Estimates for ideal, clean interfaces

| Compound | Method | Remark | Result |
|---|---|---|---|
| Ir (100) on top of Cr$_{5}$B$_{3}$ (101) | estimated r2SCAN+rVV10 | - | ideal work of separation (W$_{sep}$) 6.3 J m-2 |
| fcc Co (100) on top of GeF$_{2}$ (100) | estimated r2SCAN+rVV10 | this method failed a lab check: work of separation | ideal work of separation (W$_{sep}$) 1.1 J m-2 |
| ThP (100) on top of ZrN (100) | estimated r2SCAN+rVV10 | - | ideal work of separation (W$_{sep}$) 1.3 J m-2 |
| Pnma PtSi(100) on R-3m Ti8C5(01-15) | estimated r2SCAN+rVV10 | - | ideal work of separation (W$_{sep}$) 3.3 J m-2 |
| PrH$_{2}$ (110) on top of CaCd$_{2}$As$_{2}$ (0001) | estimated r2SCAN+rVV10 | this method failed a lab check: work of separation | ideal work of separation (W$_{sep}$) 1.2 J m-2 |
| Al (111) on top of SiS$_{2}$ (100) | estimated r2SCAN+rVV10 | this method failed a lab check: work of separation | ideal work of separation (W$_{sep}$) 0.2 J m-2 |
| I41md TaAs(001) on P4/nmm WO3(001) | estimated r2SCAN+rVV10 | this method failed a lab check: work of separation | ideal work of separation (W$_{sep}$) 2.1 J m-2 |
| I4/mcm Fe2B(211) on P63/mmc Er(10-10) | estimated r2SCAN+rVV10 | - | ideal work of separation (W$_{sep}$) 3.7 J m-2 |
| C40-type VSi$_{2}$ (0001) with a Rh (111) overlayer | estimated r2SCAN+rVV10 | this method has passed no lab check, and failed one on pairs that react | separation work 4.8 J m-2 |
| P63/m Ti3Se4(11-20) on I4/mmm ZrH2(101) | estimated r2SCAN+rVV10 | - | ideal work of separation (W$_{sep}$) 1.1 J m-2 |
| C2/c Cu6Sn5(110) on P4mm PbTiO3(100) | estimated r2SCAN+rVV10 | this method failed a lab check: work of separation | ideal work of separation (W$_{sep}$) 0.9 J m-2 |
| CaZrO$_{3}$ (001) on top of Ga$_{2}$AsP (100) [zincblende (110)] | estimated r2SCAN+rVV10 | - | ideal work of separation (W$_{sep}$) 1.2 J m-2 |
| Cd (0001) on top of 4H SiC (10-10) | estimated r2SCAN+rVV10 | this method failed a lab check: work of separation | ideal work of separation (W$_{sep}$) 1.8 J m-2 |
| P212121 BaGeO3(001) on Cmce LaOS(201) | estimated r2SCAN+rVV10 | - | ideal work of separation (W$_{sep}$) 0.7 J m-2 |
| Ba$_{3}$TiS$_{5}$ (001) on top of BiOF (001) | estimated r2SCAN+rVV10 | - | ideal work of separation (W$_{sep}$) 0.7 J m-2 |
| Pm-3m HfRu(100) on I41/amd Zr9S2(001) | estimated r2SCAN+rVV10 | - | ideal work of separation (W$_{sep}$) 4.7 J m-2 |
| TaN (10-10) [P-6m2] on top of SrN$_{6}$ (001) | estimated r2SCAN+rVV10 | this method failed a lab check: work of separation | ideal work of separation (W$_{sep}$) 0.6 J m-2 |
| Mo$_{3}$B$_{2}$ (110) on top of Dy$_{2}$O$_{3}$ (110) | estimated r2SCAN+rVV10 | this method failed a lab check: work of separation | ideal work of separation (W$_{sep}$) 2.3 J m-2 |
| ZnO (11-20) on top of cubic C (110) | estimated r2SCAN+rVV10 | - | ideal work of separation (W$_{sep}$) 1.6 J m-2 |
| V$_{3}$B$_{4}$ (110) on top of Ti$_{2}$C (100) | estimated r2SCAN+rVV10 | - | ideal work of separation (W$_{sep}$) 4.2 J m-2 |
| NiSb (10-10) on top of LaN (100) | estimated r2SCAN+rVV10 | this method failed a lab check: work of separation | ideal work of separation (W$_{sep}$) 1.2 J m-2 |
| TiH$_{2}$ (112) on top of Hf$_{2}$S (0001) | estimated r2SCAN+rVV10 | - | ideal work of separation (W$_{sep}$) 2.6 J m-2 |
| TaB$_{2}$ (0001) on top of SrCeN$_{2}$ (10-14) | estimated r2SCAN+rVV10 | this method failed a lab check: work of separation | ideal work of separation (W$_{sep}$) 2.1 J m-2 |
| Pd$_{3}$Sn (100) on top of As$_{2}$S$_{3}$ (010) | estimated r2SCAN+rVV10 | this method failed a lab check: work of separation | ideal work of separation (W$_{sep}$) 1.4 J m-2 |
| Si (110) on top of LiBr (110) | estimated r2SCAN+rVV10 | - | ideal work of separation (W$_{sep}$) 0.6 J m-2 |
| P-6m2 WN(0001) on Pbam Y4C5(010) | estimated r2SCAN+rVV10 | - | ideal work of separation (W$_{sep}$) 4.1 J m-2 |
| Ti$_{3}$Al (10-10) on top of MgB$_{2}$ (10-10) | estimated r2SCAN+rVV10 | - | ideal work of separation (W$_{sep}$) 5.3 J m-2 |
| ZrPtGe (001) on top of YSi (010) | estimated r2SCAN+rVV10 | - | ideal work of separation (W$_{sep}$) 3.2 J m-2 |
| Mo$_{3}$Si (111) on top of SrO$_{2}$ (001) | estimated r2SCAN+rVV10 | this method failed a lab check: work of separation | ideal work of separation (W$_{sep}$) 4.5 J m-2 |
| orthorhombic ScAlN2 (010) [wurtzite (10-10)]/rhombohedral RbLaS2 (10-11) stack | estimated r2SCAN+rVV10 | - | ideal work of separation (W$_{sep}$) 1.1 J m-2 |
| LiZn (110) on top of Ti$_{5}$Te$_{4}$ (100) | estimated r2SCAN+rVV10 | - | ideal work of separation (W$_{sep}$) 0.8 J m-2 |
| Co$_{2}$B (110) on top of LiPb (10-11) | estimated r2SCAN+rVV10 | - | ideal work of separation (W$_{sep}$) 2.8 J m-2 |